Estimates from a network trained on simulations for materials that may not exist

Cs4CdBr6 [R-3c] / ML-r2SCAN+rVV10 / hydrostatic bulk modulus: 15 GPa
Sr5LaN4 [Pnma] / ML-r²SCAN / hydrostatic bulk modulus: 49 GPa
K2NaFe3O6 [Cmc2_1] / ML-r2SCAN+U / hydrostatic bulk modulus: 64 GPa
Th2Ni7Ge3Ru3 [Pnma] / ML-r²SCAN / hydrostatic bulk modulus: 184 GPa
Sc5In5Te6Au2 [Cc] / ML-r²SCAN / hydrostatic bulk modulus: 51 GPa
C16H20FeN14Se2 [P-1] / ML-r2SCAN+rVV10 / hydrostatic bulk modulus: 15 GPa
Ag2Sn(SeO3)2 [C2/m] / ML-r²SCAN / hydrostatic bulk modulus: 40 GPa
La3NiGaSe7 [P6_3] / ML-r²SCAN / hydrostatic bulk modulus: 50 GPa
Sc2Ni3CuP4 [Fmmm] / ML-r²SCAN / hydrostatic bulk modulus: 151 GPa
In2Fe3SnO12 [Cmmm] / ML-r2SCAN+U / hydrostatic bulk modulus: 181 GPa
AgFe(SO4)2 [C2/m] / ML-r²SCAN / hydrostatic bulk modulus: 36 GPa
SbGaCr2O6 [R3] / ML-r2SCAN+U / hydrostatic bulk modulus: 190 GPa
Hf2MoCu [P4/mmm] / ML-r²SCAN / hydrostatic bulk modulus: 146 GPa
VTa2Mo5 [I4/mmm] / ML-r²SCAN / hydrostatic bulk modulus: 252 GPa
F2H13NO12Se2U [P-1] / ML-r2SCAN+rVV10 / hydrostatic bulk modulus: 24 GPa
Ni10H18CdO9 [C2/c] / ML-r2SCAN+rVV10 / hydrostatic bulk modulus: 76 GPa
Ba3W2O9 [R-3c] / ML-r²SCAN / hydrostatic bulk modulus: 76 GPa
Zr3TiGaPC2 [P23] / ML-r²SCAN / hydrostatic bulk modulus: 156 GPa
ScPt2In2 [P-3m1] / ML-r²SCAN / hydrostatic bulk modulus: 128 GPa
Sr2Al3Cu4SiSn2Ge2 [P4/nmm] / ML-r²SCAN / hydrostatic bulk modulus: 76 GPa
TiCuSi2 [Fm-3m] / ML-r²SCAN / hydrostatic bulk modulus: 147 GPa
Y3SrO [Cm] / ML-r²SCAN / hydrostatic bulk modulus: 43 GPa
Sc4CAs2Se [P2/m] / ML-r²SCAN / hydrostatic bulk modulus: 104 GPa
Sc2Tl6Bi3Te19 [Immm] / ML-r2SCAN+rVV10 / hydrostatic bulk modulus: 33 GPa